Surrogate-model predictions

{"formula": "NbBO4(110) on top of MgF2(101)", "xc": "estimated r2SCAN+rVV10", "work of separation [J/m²]": 1.31}
{"formula": "CoPt(101) on top of Ti8C5(01-15)", "xc": "estimated r2SCAN+rVV10", "work of separation [J/m²]": 3}
{"formula": "InGaO3(0001) on top of ScAl3N4(010) [wurtzite (11-20)]", "xc": "estimated r2SCAN+rVV10", "work of separation [J/m²]": 2.95}
{"formula": "PdTe(10-10) on top of Cr3C2(101)", "xc": "estimated r2SCAN+rVV10", "work of separation [J/m²]": 2.17}